Estimated by a model fitted to DFT

Pm-3m LaCd(110) on P-6m2 ZrTe(11-20) was studied in ML-predicted r2SCAN+rVV10, where its work of separation equals 1.6 J/m².
Within ML-predicted r2SCAN+rVV10, titanium dioxide (100) (P4₂/mnm) on a magnesium pyrovanadate (001) substrate is found to have a work of separation of 0.8 J/m².
Within ML-predicted r2SCAN+rVV10, ScRh₃(110) on a PrHg(110) substrate is found to have a work of separation of 3.8 J/m².
Within ML-predicted r2SCAN+rVV10, Fm-3m CaF2(111) on P-3m1 Pd3P2S8(0001) is found to have a work of separation of 0.1 J/m².
Ti₃AlC(100) on a zirconium diboride (101̄1) substrate was studied in ML-predicted r2SCAN+rVV10, where its work of separation equals 3.9 J/m².
Within ML-predicted r2SCAN+rVV10, Pmmn RuB2(110) on P4/nmm LaOCl(001) (remark: this method failed a lab check: work of separation) is found to have a work of separation of 0.5 J/m².
Within ML-predicted r2SCAN+rVV10, diyttrium carbide (0001) on an ErMg(110) substrate is found to have a work of separation of 1.9 J/m².
Within ML-predicted r2SCAN+rVV10, gallium(100) on a TmIn₃(100) substrate is found to have a work of separation of 1.7 J/m².
Cu₆Sn₅(100) on an indium phosphide (110) substrate was studied in ML-predicted r2SCAN+rVV10 (remark: this method failed a lab check: work of separation), where its work of separation equals 1.3 J/m².
Within ML-predicted r2SCAN+rVV10, Pm-3m ScPt(110) on Immm CsS(010) (remark: this method failed a lab check: work of separation) is found to have a work of separation of 1.2 J/m².
Cu₃Au(111) on a germanium difluoride (101) substrate was studied in ML-predicted r2SCAN+rVV10 (remark: this method failed a lab check: work of separation), where its work of separation equals 0.7 J/m².
Within ML-predicted r2SCAN+rVV10, lanthanum copper oxysulfide (102) on a zinc selenide (110) substrate is found to have a work of separation of 0.8 J/m².